Surrogate-model predictions

ML-predicted r²SCAN+rVV10 gives the Ta$_2$Ni(110)/Bi$_2$Te$_2$S(0001) interface (remark: this method failed a lab check: work of separation) a W$_{sep}$ of 2.07 J/m².

ML-predicted r²SCAN+rVV10 predicts that the Cu$_3$VS$_4$(110)/TlAlF$_4$(001) interface has a W$_{sep}$ of 0.41 J/m².

ML-predicted r²SCAN+rVV10 gives the Ti$_2$C(100)/RuAs$_2$(101) interface (remark: this method failed a lab check: work of separation) a W$_{sep}$ of 3.48 J/m².

ML-predicted r²SCAN+rVV10 predicts that the Ni(111)/HoTl(111) interface has a W$_{sep}$ of 2.93 J/m².

ML-predicted r²SCAN+rVV10 gives I4/mmm VNi3(112) on P-3m1 BaMg2Sb2(0001) (remark: this method failed a lab check: work of separation) a W$_{sep}$ of 2.04 J/m².

ML-predicted r²SCAN+rVV10 gives the LaMg(110)/PdTe(10$\bar{1}$1) interface a W$_{sep}$ of 2.34 J/m².

ML-predicted r²SCAN+rVV10 gives the NbIr$_3$(110)/BaMg$_2$P$_2$(0001) interface (remark: this method failed a lab check: work of separation) a W$_{sep}$ of 3.35 J/m².

ML-predicted r²SCAN+rVV10 gives the CuAl$_2$(101)/Tb(10$\bar{1}$0) interface a W$_{sep}$ of 2.83 J/m².

ML-predicted r²SCAN+rVV10 gives the Sc$_2$Si$_2$O$_7$(110)/YOF(01$\bar{1}$2) interface a W$_{sep}$ of 1.37 J/m².

ML-predicted r²SCAN+rVV10 gives the V$_3$Sb(110)/trigonal SiO$_2$(01$\bar{1}$1) interface (remark: this method failed a lab check: work of separation) a W$_{sep}$ of 2.87 J/m².

ML-predicted r²SCAN+rVV10 predicts that the Cu$_3$Au(100)/Ta(110) interface has a W$_{sep}$ of 4.17 J/m².

ML-predicted r²SCAN+rVV10 gives the Sr(0001)/Ni$_3$P(101) interface a W$_{sep}$ of 2.2 J/m².